Surrogate-model predictions

When a film of tetragonal tantalum dioxide (100) on cubic gold (100) is calculated with ML-predicted r2SCAN+rVV10, the work of separation per unit area is 0.98 J/m².
We ran ML-predicted r2SCAN+rVV10 on a film of tetragonal molybdenum dioxide (100) on orthorhombic Cr3C (001) and found that its work of separation per unit area is 3.41 J/m².